Output of a DFT surrogate for real and hypothetical materials (not first-principles results):

ML-DFT (r2SCAN) run on SrCaTi₂O₆ [Pmc2₁, no. 26] finished: optical dielectric constant = 5.45
ML-r2SCAN+rVV10 run on Pb(111) on Pt-ended PtCoO2(0001) (delafossite structure) (remark: this method failed a lab check) finished: interfacial work of separation = 3.52 J m-2
ML-r2SCAN with HSE06 band edges run on La₂Rh/3C-SiC(110) (remark: this method failed a lab check) finished: electron Schottky barrier = 0.65 eV
ML-DFT (r2SCAN) run on Tl₃InSn₃O₁₂ [P-1, no. 2] finished: static dielectric constant = 18.8
ML-DFT (r2SCAN) run on BaSrAuGe3 [Fmmm] finished: compression modulus = 56 GPa
ML-hybrid DFT (HSE06) run on CePtSn [F-43m, no. 216], Sn antisite on the Pt site (Sn_Pt) (remark: further charges may be stable) finished: (0/-1) charge transition level above the VBM = 0.47 eV
ML-r2SCAN+U and HSE06 run on CaBiO(CO₃)F [C2/m, no. 12] finished: static dielectric constant = 22.0
ML-DFT (r2SCAN) run on a-SiO₂/(Ge,Sn)O_x/a-HfO₂ (Ge:Sn = 75:25 in the interlayer) (remark: a learned potential made the glass; this method failed a lab check; the HfO2 is largely crystalline) finished: threshold voltage shift = -0.081 V
ML-DFT (r2SCAN) run on Ba3GaCu9P10 [Cmcm] finished: E_form = -0.49 eV/atom
ML-r2SCAN+rVV10 run on Ba3PuS7 [Imm2], (010) surface finished: surface energy per unit area = 0.54 J m-2
ML-DFT (r2SCAN) run on a-SiO₂/(Ca,Tm)O_x/a-HfO₂ (Ca:Tm = 75:25 in the interlayer) (remark: a learned potential made the glass; this method failed a lab check; the HfO2 is largely crystalline) finished: threshold voltage shift = -0.739 V
ML-hybrid DFT (HSE06) run on KBaYSi₂O₇ [P2₁/c, no. 14], As substitutional on Si (As_Si) (remark: further charges may be stable) finished: (+1/0) charge transition level above the VBM = 3.88 eV
ML-r2SCAN+rVV10 run on TlMg2AlTe4 [I-42m], Tl and Mg on each other's sites, charge: 0 finished: site-exchange energy for two neighboring atoms = 0.63 eV
ML-r2SCAN+rVV10 run on amorphous 74.2WO₃-25.8Ta₂O₅ (mol%) (remark: a learned potential made the glass) finished: modulus of elasticity = 51.0 GPa
ML-DFT (r2SCAN) run on Sr₃ScFe₄ [P4/mmm, no. 123], neutral Sr vacancy (V_Sr), μ_Sr at the Sr-rich limit finished: formation energy = 1.24 eV
ML-r2SCAN+U+rVV10 and HSE06 run on Ge(H₂SO₄)₂(HSO₄)₂ [P2₁/c, no. 14] finished: static dielectric constant = 5.36
ML-DFT (r2SCAN) run on Co3Y on amorphous HfO2 (remark: a learned potential made the glass; this method failed a lab check) finished: effective work function = 3.48 eV
ML-hybrid DFT (HSE06) run on BaSr4Te3O14 [Cmce] finished: estimated band gap = 3.92 eV
ML-DFT (r2SCAN) run on C₃Al₂N₂ [I4/mmm, no. 139] finished: E_form = -0.15 eV/atom
ML-DFT (r2SCAN) run on GaZn₃ [I4/mmm, no. 139] finished: compression modulus = 79 GPa
ML-DFT (r2SCAN) run on NbVInC [P6₃mc, no. 186], (10-12) face finished: surface energy per unit area = 1.95 J m-2
ML-DFT (r2SCAN) run on Mo₃Ga₂N [P4₁32, no. 213] finished: mean linear CTE at 300 K = 8.5 ppm/°C
ML-r2SCAN with HSE06 band edges run on Sr₃CaO₄ [Cmmm, no. 65], La substitutional on Sr (La_Sr), defect formation energy minimized over growth conditions (remark: further charges may be stable) finished: E_form (E_F at midgap) = -1.66 eV
ML-DFT (r2SCAN) run on Ca₈RuBi₂ [Cm, no. 8] finished: E_form = -0.45 eV/atom